# Output of a DFT surrogate for known or invented materials

Within ML-r2SCAN, AuCuFe2Mn2S8 [Imma, no. 74] is found to have a minimum plasma frequency of 1.2 eV.

Within ML-r2SCAN, the AsMgNSr2 (001) surface [P21/m, no. 11] (from the bulk band edges) is found to have an electron affinity of 1.0 eV.

Ba2MgO3 [C2/c] was studied in ML-r2SCAN, where its highest polar LO phonon frequency equals 679 cm^-1.

Within ML-r2SCAN, Al3AsO3 [C2/m, no. 12] is found to have an electron–LO-phonon coupling constant α_e of 1.3.

Within ML-r2SCAN, Er2SnAu3 intermetallic [P4mm, no. 99] is found to have an elastic stiffness constant C13 of 75 GPa.

B2CoO6Sr2 [C2/m, no. 12] was studied in ML-r²SCAN+U, where its splitting between the top valence band and the next same-spin band equals 0.07 eV.

C2Nb3P [P63/mmc, no. 194] was studied in ML-r2SCAN, where its ħω_p (max) equals 4.7 eV.

Li4VN3 [Ibca] was studied in ML-r2SCAN, where its effective mass of holes in the c direction equals 2.7 mₑ.

Within ML-r2SCAN, Ca2PdCu intermetallic [Amm2, no. 38] is found to have an ε″ (interband, 1 eV) of 23.

BaP2O6 (barium metaphosphate) [P21/c, no. 14] was studied in ML-r²SCAN shifted to the HSE06 gap, where its RI (long-wavelength limit) equals 1.6.

Y2Cu3As4 [I4/mmm] was studied in ML-r2SCAN, where its 700–1350 nm absorption cross section per volume of a sphere in water in the small-particle limit equals 5.4 μm²/μm³.

Within ML-r2SCAN, Cs2KCu44Ag6 intermetallic [P-3, no. 147] is found to have a maximum ρλ over the transport axes of 32 ×10⁻¹⁶ Ω m².